# A fitted model's guesses for known or invented materials (not simulated directly)

rhombohedral BiMgO12P3Ti (R3c), (11-23) surface, from the bulk band edges; ML-DFT (r2SCAN); ionization energy 7.67 eV